# Predictions of a model fitted to DFT for real and hypothetical materials

MnGeTe (Pbca), (001) surface, from the bulk band edges | ML-r2SCAN | ionisation energy: 4.96 eV